Estimates for ideal, clean interfaces

CuAu(101) (P4/mmm)/Nb3Sn(100) (Pm-3n)
functional: ML-r²SCAN+rVV10
W_sep: 3.17 J m-2